A fitted model's guesses for known or invented materials:

With ML-r2SCAN meta-GGA, we obtain for the ZnSe (001)–HfNi$_{2}$Si$_{2}$ interface an energy per unit interface area of 0.90 J/m^2.

With ML-r2SCAN meta-GGA, we obtain for largely disordered FTa on amorphous ZrO2 with 7 O/nm² between them (remark: a learned potential made the glass; this method failed a lab check) an EWF of 4.26 eV.

Calculations on glassy iron-zirconium-boron (76 at.% Fe, 7 at.% Zr and 17 at.% B) with ML-r2SCAN meta-GGA (remark: a learned potential made the glass; the modulus is about 15% above a fully relaxed glass's) yield a Young's modulus of elasticity of 155 GPa.

With ML-r2SCAN meta-GGA, we obtain for TlRbK$_{2}$C [Pm$\bar{3}$m] a predicted energy band gap of 0.04 eV.